Surrogate-model predictions

Crystal & Functional & Work of separation [J/m²] \\
\hline
Hf(10-11) [P6_3/mmc]/ScAl3(110) [Pm-3m] & estimated r²SCAN+rVV10 & 3.36 \\